These calculated values have been blurred a little, so none is exact.

Our approximate r2SCAN+rVV10 with HSE06 band edges estimate of the hole barrier height for monolayer arsenene on NbSe2 (remark: this method failed a lab check: a barrier's change between two contacts, against spectra) is 0.42 eV.
Modelling Zr dissolved in Mo at 500 K with approximate r2SCAN, one finds that the grain boundary segregation free energy is about -0.8 eV.
The E_c(second layer) - E_c(first layer) that approximate HSE06 + SOC assigns to Al0.125Ga0.875N/In0.125Al0.875N on GaN(0001) is 0.5 eV.
Going by approximate r2SCAN, the trap level E_t − E_v (2+/0) for the F-Si pair (F_O–Si_Sc) in bixbyite Sc2O3 should be about 3.93 eV.
Question: For the O-O pair (O_i–O_i) in alpha-Al2O3 (R-3c), what is the metastable trap depth E_c − E_t (0/-) in approximate HSE06? Answer: about 3.8 eV.
Q: What is the approximate r2SCAN segregation energy from bulk Ge for In_Ge at the GaAs/Ge(001) heterointerface (1.55×10¹⁴ per cm²)? A: about -0.71 eV.
The entry for a GeH/MoTeS heterobilayer (remark: unreliable, as it has next to no gap; this method failed a lab check: barrier for holes) records the approximate r2SCAN+rVV10 with HSE06 band edges E_v(bottom layer) - E_v(top layer) as about -0.7 eV.
With the approximate r2SCAN functional, the metastable trap level E_t − E_v (4+/3+) for N on O's site next to a vacancy of O in HfO2 (Pca21) (remark: a level of N_O–v_O may be missing) works out to about 0.04 eV.
With exchange and correlation described by approximate r2SCAN+rVV10 with HSE06 band edges, the electron barrier height for hexagonal YB2(10-11) deposited on monoclinic InTaO4(010) (remark: this method failed a lab check: a barrier's change between two metals on one substrate) is 1.38 eV.
We consider Cmce CoGe2(110) on P63/mmc AuSn(10-10), for which the approximate r2SCAN+rVV10 ideal work of separation is 1.9 J/m^2.
In the approximate r2SCAN description of N dissolved in Rh at 650 K, the segregation energy at the most favourable site is about -1.19 eV.
The barrier to migration along the (0 0 1) plane that approximate HSE06 assigns to P migration by the interstitial mechanism in La2O3 (P-3m1, hexagonal, charge +5) (remark: The lowest form's or the saddle's largest moves, in the smaller cell and then in HSE06, add up to over 0.8 Å, so HSE06's value is less sure) is 2.4 eV.
